# Predictions of a model fitted to DFT for possibly hypothetical materials (not calculations)

Crystal, Space group, Case, Method, Surface energy [J/m²]
F13NO2W2 (-112) surface, "P-1, triclinic", -, ML-r2SCAN+rVV10, 0.1
Hf3Fe8Ir, R3m, (10-11) surface, ML-r²SCAN, 2.5